* KTaO3–Ca0.5Pb0.5Hf0.75Ti0.25O3 heterointerface, coherently strained to (001)-oriented LaAl0.5Y0.5O3: an ML model of a dielectric-dependent hybrid with spin–orbit coupling (remark: this method failed a lab check) valence band discontinuity ΔEv (positive if higher in KTaO3) -1.18 eV
* La0.5Bi0.5Sc0.5In0.5O3–PbGe0.5Ti0.5O3 heterointerface, coherently strained to (001)-oriented KTaO3: an ML model of a dielectric-dependent hybrid with spin–orbit coupling (remark: this method failed a lab check) valence band discontinuity ΔEv (positive if higher in La0.5Bi0.5Sc0.5In0.5O3) -0.14 eV
* β-Ga1.25Al0.75O3–β-In0.25Al0.75GaO3 heterointerface, coherently strained to (010)-oriented β-AlGaO3: an ML model of a dielectric-dependent hybrid with spin–orbit coupling (remark: this method failed a lab check) valence band discontinuity ΔEv (positive if higher in β-Al0.75Ga1.25O3) -0.04 eV
* K0.5Ag0.5NbO3/SrSnO3 on K0.5Na0.5TaO3(001): an ML model of a dielectric-dependent hybrid with spin–orbit coupling (remark: this method failed a lab check) valence band discontinuity ΔEv (positive if higher in K0.5Ag0.5NbO3) 1.06 eV
* Na0.5K0.5TaO3–CaZrO3 heterointerface, coherently strained to (001)-oriented AgNbO3: an ML model of a dielectric-dependent hybrid with spin–orbit coupling (remark: this method failed a lab check) valence band discontinuity ΔEv (positive if higher in K0.5Na0.5TaO3) 0.15 eV
* KTaO3–BaGe0.25Sn0.75O3 heterointerface, coherently strained to (001)-oriented KTaO3: an ML model of a dielectric-dependent hybrid with spin–orbit coupling (remark: this method failed a lab check) valence band discontinuity ΔEv (positive if higher in KTaO3) 0.02 eV
* β-Al0.25In0.25Ga1.5O3/β-AlIn0.25Ga0.75O3 on β-Al0.5In0.5GaO3(−201): an ML model of a dielectric-dependent hybrid with spin–orbit coupling (remark: this method failed a lab check) valence band discontinuity ΔEv (positive if higher in β-Al0.25In0.25Ga1.5O3) 0.18 eV
* LaInO3–KNbO3 heterointerface, coherently strained to (001)-oriented La0.5Bi0.5AlO3: an ML model of a dielectric-dependent hybrid with spin–orbit coupling (remark: this method failed a lab check) valence band discontinuity ΔEv (positive if higher in LaInO3) 0.38 eV
* β-Al0.25In0.5Ga1.25O3–β-Al1.25In0.25Ga0.5O3 heterointerface, coherently strained to (001)-oriented β-Al0.75Ga1.25O3: an ML model of a dielectric-dependent hybrid with spin–orbit coupling (remark: this method failed a lab check) valence band discontinuity ΔEv (positive if higher in β-Al0.25In0.5Ga1.25O3) 0.46 eV
* β-Ga0.75Al1.25O3–β-Al1.25In0.5Ga0.25O3 heterointerface, coherently strained to (010)-oriented β-Al0.25Ga1.75O3: an ML model of a dielectric-dependent hybrid with spin–orbit coupling (remark: this method failed a lab check) valence band discontinuity ΔEv (positive if higher in β-Al1.25Ga0.75O3) 0.07 eV
* PbGeO3–LaAlO3 heterointerface, coherently strained to (001)-oriented Ba0.5Sr0.5TiO3: an ML model of a dielectric-dependent hybrid with spin–orbit coupling (remark: this method failed a lab check) valence band discontinuity ΔEv (positive if higher in PbGeO3) 0.71 eV
* Sr0.5Pb0.5Sn0.75Ti0.25O3/CaSnO3 on SrTiO3(001): an ML model of a dielectric-dependent hybrid with spin–orbit coupling (remark: this method failed a lab check) valence band discontinuity ΔEv (positive if higher in Sr0.5Pb0.5Sn0.75Ti0.25O3) 1.50 eV